At the ML-r2SCAN+rVV10 with HSE06 band edges level, P63/mmc Ti(10-10) on I4/mmm OsAl2(001) (remark: this method failed a lab check) shows an Ec − EF at the interface of 0.44 eV.